- single-layer WS2/RuAl(110) interface: ML-r2SCAN+rVV10 work per unit area to rigidly separate the interface 1.4 J m⁻²
- amorphous Ge12Te82S6: ML-r²SCAN (remark: a learned potential made the glass) static relative permittivity 31
- Lu3CuO (P-4m2): ML-r²SCAN room-temperature resistivity 80 μΩ-cm
- amorphous Hf76Al19Sr5 oxide: ML-r2SCAN+rVV10 (remark: a learned potential made the glass) E 145 GPa
- In2Si4Se2S7(0001) surface (P-3m1): ML-r2SCAN+rVV10 ionization potential 6.1 eV
- Ir(111) bonded to Nb2O5(111): ML-r2SCAN+rVV10 with HSE06 band edges barrier height ΦBn 0.9 eV
- a-Fe52W26B22: ML-r²SCAN (remark: a learned potential made the glass; the modulus is about 15% above a fully relaxed glass's) E 200 GPa
- Cd2MgGaSi2As5S (P1): ML-HSEsol low-frequency dielectric constant 11